PtSeS (R3m) was studied in ML-DD-r²SCANH with spin-orbit coupling, where its estimated energy gap equals 1.0 eV.